Formula  Space group  Functional  Imaginary dielectric function ε2 (interband only) at 3 eV
Co2 Ge1 Zr1  Fm-3m  ML-DFT (r2SCAN)  24.8
LiTi4N5  C2/m  ML-DFT (r2SCAN)  8.6
La3 Mg1  P4/mmm  ML-DFT (r2SCAN)  8.2
ordered LaGa1.5Al0.5  Cmcm  ML-DFT (r2SCAN)  14.8